At the ML-r²SCAN with HSE06 band edges level, Ta3Au in contact with GaN (000-1) (remark: this method failed a lab check) shows a hole barrier of 2.5 eV.

According to ML-r²SCAN with HSE06 band edges, Hf2Cu in contact with SiGe (100) (remark: this method failed a lab check) has a hole barrier of 0.6 eV.

At the ML-r²SCAN with HSE06 band edges level, VPt2 in contact with c-BN (001) (remark: this method failed a lab check) shows a hole barrier of 2.5 eV.

At the ML-r²SCAN with HSE06 band edges level, InBi in contact with H-terminated diamond (111) (remark: this method failed a lab check) shows a hole barrier of 0.5 eV.

At the ML-r²SCAN with HSE06 band edges level, IrO2 on Cd2SeTe(001) (remark: this method failed a lab check) shows a hole barrier of 0.6 eV.

According to ML-r²SCAN with HSE06 band edges, MoSi2 in contact with β-Ga2O3 (001) (remark: this method failed a lab check) has a hole barrier of 3.8 eV.

According to ML-r²SCAN with HSE06 band edges, WB2 on 4H-SiC(0001) (remark: this method failed a lab check) has a hole barrier of 2.1 eV.

At the ML-r²SCAN with HSE06 band edges level, La3Sn7 in contact with SiGe (110) (remark: this method failed a lab check) shows a hole barrier of 0.3 eV.

According to ML-r²SCAN with HSE06 band edges, YCu5 in contact with BeTe (001) (remark: this method failed a lab check) has a hole barrier of 0.9 eV.

At the ML-r²SCAN with HSE06 band edges level, Hf2Pd in contact with BeTe (110) (remark: this method failed a lab check) shows a hole barrier of 1.0 eV.

According to ML-r²SCAN with HSE06 band edges, NbPtSi in contact with ZnTe (110) (remark: this method failed a lab check) has a hole barrier of 0.8 eV.

According to ML-r²SCAN with HSE06 band edges, Yb3Ge5 in contact with Si (100), with Y segregated at the interface (remark: this method failed a lab check) has a hole barrier of 0.9 eV.